formula, space group, method, result
Gd₂Se₄O₁₁, No. 15, ML-r2SCAN, VB1–VB2 splitting in the spin channel of the VBM 0.019 eV
Ga₂S₃, No. 109, ML-GW (G0W0 from r2SCAN), estimated Eg^dir (with SOC) 4.28 eV
Mn2CuNiAs2S8, Imma, ML-r2SCAN, d ln M/d ln V 0.71
MgCd₂Sb₆, No. 98, ML-r2SCAN+rVV10, net magnetization 0.000 μ_B/atom